Task: estimate the ML-r2SCAN+U result for Sc2Fe3O8(11-1) (P-1).
Answer: E − E_VBM of occupied surface states 0.216 eV

Q: What does ML-r²SCAN give for the (011) surface of CuSeO4 (Pnma)?
A: The E − E_VBM of occupied surface states is 0.158 eV.

Q: What does ML-r2SCAN+U give for Y11FeF36(111) (P1)?
A: The E − E_VBM of occupied surface states is 0.421 eV.

Task: estimate the ML-r2SCAN+U result for Cr(SeO4)F(001) (C2/c).
Answer: E − E_VBM of occupied surface states 0.57 eV

Q: What does ML-r²SCAN give for the (01-12) surface of SrZnW2O8 (P-3m1)?
A: The E − E_VBM of occupied surface states is 0.408 eV.

Q: What does ML-r2SCAN+U give for BaFe4PtO7(201) (C2)?
A: The E − E_VBM of occupied surface states is 0.230 eV.

Q: What does ML-r²SCAN give for K2SrV4O12(111) (P4/nbm)?
A: The E − E_VBM of occupied surface states is 0.325 eV.

Task: estimate the ML-r²SCAN result for the (01-18) surface of Mg3NiO4 (R-3m).
Answer: E − E_VBM of occupied surface states 0.180 eV

Task: estimate the ML-r2SCAN+U result for NaLaNiWO6(012) (P21/m).
Answer: E − E_VBM of occupied surface states 0.227 eV

Q: What does ML-r²SCAN give for Ba3Sc4O9(101) (Cc)?
A: The E − E_VBM of occupied surface states is 0.250 eV.

Q: What does ML-r²SCAN give for NiSeO3(010) (Pbca)?
A: The E − E_VBM of occupied surface states is 0.239 eV.

Q: What does ML-r2SCAN+U give for CsPbF3(111) (Pm-3m)?
A: The E − E_VBM of occupied surface states is 0.201 eV.

Q: What does ML-r²SCAN give for ScF3(0001) (P-3c1)?
A: The E − E_VBM of occupied surface states is 0.62 eV.

Task: estimate the ML-r²SCAN result for the (11-20) surface of B6VO12 (R-3).
Answer: E − E_VBM of occupied surface states 0.293 eV

Q: What does ML-r²SCAN give for Sc2HfTe5(010) (Cmcm)?
A: The E − E_VBM of occupied surface states is 0.189 eV.

Q: What does ML-r²SCAN give for BaRuO4(101) (I41/a)?
A: The E − E_VBM of occupied surface states is 0.292 eV.

Task: estimate the ML-r2SCAN+rVV10 result for LiSbSe2(001) (Pnma).
Answer: E − E_VBM of occupied surface states 0.133 eV

Q: What does ML-r²SCAN give for Cd3Ta6Si4O26(10-10) (P-62m)?
A: The E − E_VBM of occupied surface states is 1.05 eV.

Q: What does ML-r²SCAN give for the (100) surface of Li3Ni2O7 (Cmc21)?
A: The E − E_VBM of occupied surface states is 0.178 eV.

Q: What does ML-r²SCAN give for BaRaFe8O14(100) (P-1)?
A: The E − E_VBM of occupied surface states is 0.190 eV.

Q: What does ML-r²SCAN give for Mg3(BO3)As(0001) (P63/mmc)?
A: The E − E_VBM of occupied surface states is 1.28 eV.

Q: What does ML-r²SCAN give for Ni8As7PS8(010) (P21/c)?
A: The E − E_VBM of occupied surface states is 0.146 eV.

Task: estimate the ML-r²SCAN result for the (110) surface of Sc2Ge2O7 (Fd-3m).
Answer: E − E_VBM of occupied surface states 0.488 eV

Q: What does ML-r2SCAN+rVV10 give for K2CaSnSe4(110) (I-42m)?
A: The E − E_VBM of occupied surface states is 0.146 eV.

Q: What does ML-r²SCAN give for Ca2SiSe4(100) (Pnma)?
A: The E − E_VBM of occupied surface states is 0.74 eV.

Task: estimate the ML-r²SCAN result for K2U3Te4O18(001) (P-1).
Answer: E − E_VBM of occupied surface states 0.156 eV

Q: What does ML-r²SCAN give for the (100) surface of Ba3Mg3AlS3F7 (P21)?
A: The E − E_VBM of occupied surface states is 0.201 eV.

Q: What does ML-r²SCAN give for BaAg2S2(116) (I4122)?
A: The E − E_VBM of occupied surface states is 0.196 eV.

Task: estimate the ML-r²SCAN result for a (110) slab of chalcocyanite (CuSO4).
Answer: E − E_VBM of occupied surface states 0.170 eV

Task: estimate the ML-r2SCAN+U result for the (110) surface of W2Mg3O8 (C2/m).
Answer: E − E_VBM of occupied surface states 0.198 eV

Q: What does ML-r2SCAN+U give for K4Rh2O5(001) (P21/c)?
A: The E − E_VBM of occupied surface states is 0.182 eV.

Task: estimate the ML-r2SCAN+rVV10 result for the (111) surface of KAgBiCl6 (C2).
Answer: E − E_VBM of occupied surface states 0.151 eV